ML-r2SCAN on a learned potential's paths predicts that vacancy-mediated vanadium self-diffusion in V6C5 in P3_112 (path: the easiest) has a migration energy of 4.35 eV.